Estimates, from a fitted model

compound | ML-estimated modulus of compression [GPa]
SiY3 | 57
C0.8O0.2 | 37.7
Br6Rb2Se | 16.1
Pd4S3Se | 113
GdLa7O12 | 122
As2Au6P5Pd10 | 141
TiCd3B14O26 | 152
Yb1.92Er0.08O3 | 149
TeV3 | 164
BiZn2O5 | 133
C0.98B0.02 (Fd-3m) | 424
HMnO3 | 64
AuSnTe3 | 30.0
Br6Cs2Se (Fm-3m) | 14.0
GeMgNRu | 147
Cs5F12GaMn2 | 39.2
Ag5As2 | 84
Gd9Nb3O9Se2 | 124
RbNaO | 35.5
O11Rb3Zr12 | 141
K6MoNb3O20P3 | 48.5
CsMo4NaNd2O16 | 68
GdSi2 | 91
CaFe2Sn9 | 68
Ge7Li16Ta6 | 66
FeMoO3 | 157
MgO3Pd | 169
As3Rb | 13.1
H2Zn | 23.2
IPtV2 | 80
Ca(FeP3)4 (Im-3) | 148
Mg0.99Ga0.01CO3 | 112